Predictions of a model fitted to DFT for real and hypothetical materials (not first-principles results).

We ran ML-DFT (r2SCAN) on amorphous Zn57Sn32Ga11 oxide (remark: a learned potential made the glass) and found that its static dielectric constant is 14.0.

When non-crystalline 54.7SnO₂·11.7In₂O₃·21.2SiO₂·12.3GeO₂ is calculated with ML-DFT (r2SCAN) (remark: a learned potential made the glass), the static dielectric constant is 12.0.

We ran ML-DFT (r2SCAN) on non-crystalline 51.5Nb₂O₅·33.3PbO·15.2TiO₂ (remark: a learned potential made the glass) and found that its static dielectric constant is 24.6.

When non-crystalline 44.9Y₂O₃·55.1GeO₂ is calculated with ML-DFT (r2SCAN) (remark: a learned potential made the glass), the static dielectric constant is 14.7.

When non-crystalline 42.8HfO₂·41.6BaO·15.6Ta₂O₅ is calculated with ML-DFT (r2SCAN) (remark: a learned potential made the glass), the static dielectric constant is 15.3.

We ran ML-DFT (r2SCAN) on non-crystalline 67SiO₂·24SrO·9HfO₂ (remark: a learned potential made the glass) and found that its static dielectric constant is 7.23.

When non-crystalline 56.2Al₂O₃·35.9MgO·7.8ZrO₂ is calculated with ML-DFT (r2SCAN) (remark: a learned potential made the glass), the static dielectric constant is 9.4.

When amorphous Si53B27Al20 oxide is calculated with ML-DFT (r2SCAN) (remark: a learned potential made the glass), the static dielectric constant is 4.17.

We ran ML-DFT (r2SCAN) on non-crystalline 26.9B₂O₃·50.7SiO₂·22.4Y₂O₃ (remark: a learned potential made the glass) and found that its static dielectric constant is 8.0.

When amorphous Si51Se49 oxide is calculated with ML-DFT (r2SCAN) (remark: a learned potential made the glass), the static dielectric constant is 5.82.

When amorphous Ca41C33B26 oxide is calculated with ML-DFT (r2SCAN) (remark: a learned potential made the glass), the static dielectric constant is 8.5.

When non-crystalline 95.8SiO₂·4.2Li₂O is calculated with ML-DFT (r2SCAN) (remark: a learned potential made the glass), the static dielectric constant is 4.17.

We ran ML-DFT (r2SCAN) on non-crystalline B₃₂C₃₂H₃₆ (at.%, 2.014 g/cm3) (remark: a learned potential made the glass) and found that its static dielectric constant is 8.7.

When amorphous Si88Ge7Ni5 oxide is calculated with ML-DFT (r2SCAN) (remark: a learned potential made the glass), the static dielectric constant is 4.01.

When non-crystalline In₁₈Ag₁₃As₁₂Se₅₇ is calculated with ML-DFT (r2SCAN) (remark: a learned potential made the glass), the static dielectric constant is 18.4.

When non-crystalline 76.7SnO₂·11.1Al₂O₃·12.2WO₃ is calculated with ML-DFT (r2SCAN) (remark: a learned potential made the glass), the static dielectric constant is 13.5.

We ran ML-DFT (r2SCAN) on non-crystalline Si₀.₉₂Zr₀.₀₈O₀.₆₃₃N₀.₉₁₁ (remark: a learned potential made the glass) and found that its static dielectric constant is 7.8.

We ran ML-DFT (r2SCAN) on non-crystalline Hf₀.₈₂Sc₀.₁₈O₀.₇₆₄N₀.₇₆₄ (remark: a learned potential made the glass) and found that its static dielectric constant is 24.8.

We ran ML-DFT (r2SCAN) on non-crystalline 50.9SiO₂·27.9MgO·13.9La₂O₃·7.3B₂O₃ (remark: a learned potential made the glass) and found that its static dielectric constant is 10.1.

We ran ML-DFT (r2SCAN) on non-crystalline K₄₆C₃₁N₁₈H₅ (2.817 g/cm3) (remark: a learned potential made the glass) and found that its static dielectric constant is 11.0.

When non-crystalline 69.1SiO₂·24.5ZrO₂·6.4B₂O₃ is calculated with ML-DFT (r2SCAN) (remark: a learned potential made the glass), the static dielectric constant is 5.97.

We ran ML-DFT (r2SCAN) on amorphous Ge25As28Se21Te26 (remark: a learned potential made the glass) and found that its static dielectric constant is 16.3.

We ran ML-DFT (r2SCAN) on amorphous Lu72Zr28 oxide (remark: a learned potential made the glass) and found that its static dielectric constant is 17.6.

We ran ML-DFT (r2SCAN) on non-crystalline Ga₄₆Bi₉Te₂₉S₁₆ (remark: a learned potential made the glass) and found that its static dielectric constant is 17.9.

When amorphous Ta37Ti34Zr29 oxide is calculated with ML-DFT (r2SCAN) (remark: a learned potential made the glass), the static dielectric constant is 23.1.

We ran ML-DFT (r2SCAN) on non-crystalline 62.8ZrO₂·32.5SiO₂·4.7P₂O₅ (remark: a learned potential made the glass) and found that its static dielectric constant is 12.9.

When amorphous Al64Si25B11 oxynitride with 55% N is calculated with ML-DFT (r2SCAN) (remark: a learned potential made the glass), the static dielectric constant is 8.7.

When non-crystalline 31.6Ta₂O₅·51.3GeO₂·11.8ZnO·5.3SiO₂ is calculated with ML-DFT (r2SCAN) (remark: a learned potential made the glass), the static dielectric constant is 11.9.

When amorphous Si67Mg18Fe15 oxide is calculated with ML-DFT (r2SCAN) (remark: a learned potential made the glass), the static dielectric constant is 5.72.

We ran ML-DFT (r2SCAN) on amorphous Ni46Si34Cu20 oxide (remark: a learned potential made the glass) and found that its static dielectric constant is 8.6.

We ran ML-DFT (r2SCAN) on non-crystalline 31.5Al₂O₃·63SiO₂·5.5K₂O (remark: a learned potential made the glass) and found that its static dielectric constant is 5.68.

We ran ML-DFT (r2SCAN) on non-crystalline In₁₇Si₁₈Se₆₅ (remark: a learned potential made the glass) and found that its static dielectric constant is 10.2.